Learned estimates of DFT results (not first-principles results):

When amorphous Ga47Ge36Al17 oxide is calculated with ML-r²SCAN with HSE06's shift (remark: a learned potential made the glass; this method failed a lab check), the predicted optical gap E_opt from Tauc extrapolation is 3.82 eV. When a-Al2O3-SrO (molar ratio 81.8:18.2) is calculated with ML-r²SCAN with HSE06's shift (remark: a learned potential made the glass; this method failed a lab check), the predicted optical gap E_opt from Tauc extrapolation is 5.48 eV. When a-Ga36Se25S22Sb17 is calculated with ML-r²SCAN with HSE06's shift (remark: a learned potential made the glass; this method failed a lab check), the predicted optical gap E_opt from Tauc extrapolation is 1.13 eV. We ran ML-r²SCAN with HSE06's shift on amorphous Mo67Mg22Si11 oxide (remark: a learned potential made the glass; this method failed a lab check) and found that its predicted optical gap E_opt from Tauc extrapolation is 4.13 eV.